Properties predicted by machine learning for materials that may not exist (not simulated directly):

crystal; method; remark; n-type Schottky barrier height [eV]
F-terminated diamond(111) covered by LaB6; ML-r2SCAN with HSE06 band edges; this method failed a lab check; 0.5
Sc3Si5 on H-terminated diamond(111); ML-r2SCAN with HSE06 band edges; this method failed a lab check; 4.7
Ga2AsSb(110) covered by PdTe; ML-r2SCAN with HSE06 band edges; this method failed a lab check; 0.3
c-BN(001) covered by LaNi3; ML-r2SCAN with HSE06 band edges; this method failed a lab check; 3.7
AlGaAs2(110) covered by VSi2; ML-r2SCAN with HSE06 band edges; this method failed a lab check; 0.9
Ge(111) covered by TaV2; ML-r2SCAN with HSE06 band edges; this method failed a lab check; 0.6
Si(100) covered by TiNi, with segregated B; ML-r2SCAN with HSE06 band edges; this method failed a lab check; 0.4
Hf2Au on GaN(000-1); ML-r2SCAN with HSE06 band edges; this method failed a lab check; 0.4
InAs(100) covered by TiAl2; ML-r2SCAN with HSE06 band edges; this method failed a lab check; -0.5
c-BN(001) covered by TiC; ML-r2SCAN with HSE06 band edges; this method failed a lab check; 2.5
Ga2AsP(001) covered by ZrBi; ML-r2SCAN with HSE06 band edges; this method failed a lab check; 0.9
ZnO(0001) covered by NbC; ML-r2SCAN with HSE06 band edges; this method failed a lab check; -0.3
BeTe(110) covered by ZrBi; ML-r2SCAN with HSE06 band edges; this method failed a lab check; 1.5
Si(110) covered by NiB; ML-r2SCAN with HSE06 band edges; this method failed a lab check; 0.6
Ge(111) covered by PtTe2; ML-r2SCAN with HSE06 band edges; this method failed a lab check; 0.6
ZnO(0001) covered by TaNi2Ga; ML-r2SCAN with HSE06 band edges; this method failed a lab check; -0.7
diamond(111) covered by Hf3Si2; ML-r2SCAN with HSE06 band edges; this method failed a lab check; 4.1
SiGe(110) covered by ErGa3; ML-r2SCAN with HSE06 band edges; "this method failed a lab check; 4f levels left out"; 0.7
PtSn2 on Si(001), with segregated La; ML-r2SCAN with HSE06 band edges; this method failed a lab check; 0.4
diamond(111) covered by Zr3Cu4Si2; ML-r2SCAN with HSE06 band edges; this method failed a lab check; 4.0
InGaP2(001) covered by Pt3In; ML-r2SCAN with HSE06 band edges; this method failed a lab check; 0.9
ScB2 on CdS(0001); ML-r2SCAN with HSE06 band edges; this method failed a lab check; -0.1
ZnO(000-1) covered by PdSi; ML-r2SCAN with HSE06 band edges; this method failed a lab check; 0.2
InAlP2(110) covered by Pd2B; ML-r2SCAN with HSE06 band edges; this method failed a lab check; 1.1
Ru2B3 on 4H-SiC(000-1); ML-r2SCAN with HSE06 band edges; this method failed a lab check; 1.0
LaCu2 on Si(001), with segregated W; ML-r2SCAN with HSE06 band edges; this method failed a lab check; 0.3
AlN(10-10) covered by Sc3Si5; ML-r2SCAN with HSE06 band edges; this method failed a lab check; 2.3
GaP(110) covered by TiSe; ML-r2SCAN with HSE06 band edges; this method failed a lab check; 1.2
β-Ga2O3(001) covered by LaZn4; ML-r2SCAN with HSE06 band edges; this method failed a lab check; 0.0
GaN(10-10) covered by PtSb; ML-r2SCAN with HSE06 band edges; this method failed a lab check; 1.3
CdTe(110) covered by V2B3; ML-r2SCAN with HSE06 band edges; this method failed a lab check; 0.0
CdS(10-10) covered by NbSn2; ML-r2SCAN with HSE06 band edges; this method failed a lab check; 0.3